Rough figures, taken from calculations and perturbed at random

Compound  Space group  System  Functional  Transition level above valence band (-1/-2) [eV]
α-Al2O3  R-3c  Al vacancy neighboring a Hf-for-Al substitution  approximate HSE06 hybrid DFT  0.9